Estimates for ideal, clean interfaces

orthorhombic CuTe(001) on wurtz-kesterite Ag2ZnSiS4(010) / ML-predicted r2SCAN+rVV10 (remark: this method failed a lab check: work of separation) / interface separation energy 0.3 J/m^2
P63/mmc Os(0001) on F-43m InSb(100) / ML-predicted r2SCAN+rVV10 (remark: this method failed a lab check: work of separation) / interface separation energy 2.3 J/m^2
Fm-3m Pt(111) on Im-3m Fe(100) / ML-predicted r2SCAN+rVV10 / interface separation energy 5 J/m^2
tetragonal NbP(101) on hexagonal Ta2AlC(0001) / ML-predicted r2SCAN+rVV10 / interface separation energy 4.8 J/m^2
Fm-3m VN(100) on P63mc CdBr2(0001) [4H polytype] / ML-predicted r2SCAN+rVV10 (remark: this method failed a lab check: work of separation) / interface separation energy 0.4 J/m^2
Ir(111) in contact with IrO2(110) / ML-predicted r2SCAN+rVV10 (remark: this method has passed no lab check, and failed one on pairs that react) / work of interfacial separation per unit area 2.3 J/m^2
tetragonal AgAlS2(110) on tetragonal MgSiAs2(110) / ML-predicted r2SCAN+rVV10 / interface separation energy 1.3 J/m^2
P63/mmc Cd(0001) on P6/mmm VB2(10-12) / ML-predicted r2SCAN+rVV10 / interface separation energy 2.1 J/m^2